Rough figures, taken from calculations and perturbed at random.

For P-6m2 TaN(10-10) on P42/mnm GeO2(100) (remark: this method failed a lab check: a barrier's change between two metals on one substrate), the n-type barrier height at the approximate r²SCAN+rVV10 with HSE06 band edges level of theory is 0.87 eV.
For a defect pair of interstitial H and Si substituting for Ge (H_i–Si_Ge) in alpha-quartz germanium dioxide (P3_121), the binding energy (> 0 is attractive) for Fermi level at the host's own trapped hole's level expected from approximate hybrid DFT (HSE06) is -0.31 eV.
Property: n-type barrier height; system: the gallium oxide (100) (β-gallia structure)–tungsten(110) interface; approximate r²SCAN+rVV10 with HSE06 band edges value: about 0.38 eV.
Based on approximate hybrid DFT (HSE06), the ΔE_seg (In0.5Ga0.5P bulk → interface) for interstitial H at the In0.5Al0.5P/In0.5Ga0.5P(001) interface (2D concentration of 1.55×10¹⁴ atoms per cm²) is estimated at 0.03 eV.
Approximate r²SCAN+rVV10 with HSE06 band edges | a hafnium ditelluride contact to 1L WSSe (Se side down) (remark: this method failed a lab check: a barrier's change between two contacts, against spectra) | p-type barrier height | 0.19 eV
Using approximate hybrid DFT (HSE06), we find that the total energy with the impurity replacing Ga in the fourth atomic layer of In0.5Ga0.5P minus that with it at the main interface site for Fe in place of Al, Ga or In at the interface of In0.5Al0.5P on In0.5Ga0.5P(001) (1.55×10¹⁴ per cm²) is 0.0 eV.
In the case of diffusion of interstitial Ar in hexagonal silicon nitride (P6_3/m, β-phase, neutral charge state), the migration energy (E_m) parallel to [0 0 1] from approximate hybrid DFT (HSE06) is about 0.1 eV.
Entry for a defect pair of Te substituting for P and O substituting for P (TeP–OP) in zinc-blende gallium phosphide (F-43m): approximate DFT (r2SCAN) minimum energy found with respect to the nearest pair for charge +2 and defect–defect distance 5.45 Å = about 0.1 eV.
Using approximate r²SCAN with HSE06 band edges, we find that the p-type barrier height for the AuCu3/InGaP2(001) metal-semiconductor junction (remark: this method failed its lab check) is about 0.7 eV.
For reference, the approximate r²SCAN+rVV10 with HSE06 band edges band offset VBM(bottom layer) − VBM(top layer) for a vertical WSi2N4/W0.75Mo0.25S2 heterostructure of monolayers (remark: this method failed a lab check: barrier for holes) is about 0.21 eV.
Q: What is the approximate PBE0 acceptor ionization energy (1-/0) for F on O's site next to Sc on Hf's site in monoclinic HfO2 (P21/c)? A: about 5.8 eV.
The energy of segregation from the silicon interior to the interface that approximate DFT (r2SCAN) assigns to the Na interstitial at the interface between Ge and the Si(110) substrate (2D concentration of 0.8×10¹⁴ atoms per cm²) is -0.45 eV.
The approximate DFT (r2SCAN) functional places the ε(1+/2+) − E_v for a defect pair of Mg substituting for Al and La substituting for Al (MgAl–LaAl) in α-alumina (R-3c) (remark: the host may rearrange around La_Al–Mg_Al(+1)) at about 0.0 eV.
In the case of the interface of Al0.375Ga0.625As0.875P0.125 with In0.3125Al0.6875As0.9375P0.0625, pseudomorphic on AlAs(001), the band offset CBM(second layer) − CBM(first layer) from approximate HSE06 + SOC is 0.2 eV.
Approximate DFT (r2SCAN) | V_Sn-mediated Ti_Sn diffusion in tetragonal tin dioxide (P4_2/mnm, rutile, 4- charge state) | migration energy (E_m) parallel to [0 0 1] | about 3.00 eV
